Machine-learning estimates for materials that may not exist (not first-principles results).

When K2Li2GeO4 in P-1 is calculated with ML-r²SCAN, the electronic contribution to the dielectric constant is 2.68.
We ran ML-r2SCAN on a learned potential's paths on Se vacancy migration in hexagonal Mg2SSe in P63/mmc (ion charge: 2, path: the easiest) and found that its E_mig is 1.61 eV.